Surrogate-model predictions

According to ML-predicted HSE06, a nearest-neighbor Cr_i–Sr_Hf pair in monoclinic HfO2 (P21/c, monoclinic) (remark: shallow levels aren't counted) has a (0/-) CTL above the VBM of 3.3 eV.

According to estimated HSE06, Ru_i migration in zinc blende CdTe (F-43m, cubic) (charge state +3) has a migration barrier of 1.05 eV.

At the ML-estimated HSE06 level, a nearest-neighbor N_i–In_Al pair in wurtzite AlN (remark: shallow levels aren't counted) shows a (-/3-) CTL above the VBM of 4.87 eV.

At the estimated r2SCAN level, migration of the Sb_Zr–v_Zr pair in monoclinic O2Zr (P21/c, monoclinic) (charge state -3) shows a migration barrier of 2.74 eV.